Here, Nb3N5 has an ML-estimated direct energy gap of 1.63 electronvolts.

Here, Cd3Te2F2 has an ML-estimated direct energy gap of 1.83 electronvolts.

Here, Ga1.8In0.2S3 has an ML-estimated direct energy gap of 3.38 electronvolts.